* trigonal BeTlKCl6 [P312, #149]: ML-HSE06 hybrid DFT estimated direct gap E_g^dir 3.41 eV